Neural-network predictions

When Te vacancy (Vac_Te) diffusion in RaTe3 [Pm-3m, cubic] (path: the easiest) is calculated with ML-r²SCAN on a learned potential's paths, the migration energy is 0.39 eV.
When Ga migration by the vacancy mechanism in Ga2AsP [R3m] (charge: 2, path: the easiest) is calculated with ML-r²SCAN+rVV10 on a learned potential's paths, the migration energy is 1.82 eV.
We ran ML-r²SCAN on a learned potential's paths on La vacancy (Vac_La) diffusion in C6La [P63/mmc, hexagonal] (path: the easiest) and found that its migration energy is 2.00 eV.
We ran ML-HSE06 on a learned potential's paths on O vacancy (Vac_O) diffusion in O3Te [R-3, rhombohedral] (ion charge: 2, path: the easiest) and found that its migration energy is 1.36 eV.